Rough figures, taken from calculations and perturbed at random

crystal  system  theory  pair binding energy for (C_O-Zr_Hf)³⁺ from C_O³⁺ + Zr_Hf⁰ (positive if bound) [eV]
ferroelectric orthorhombic HfO₂  C–Zr complex (C_O–Zr_Hf)  approximate HSE  0.12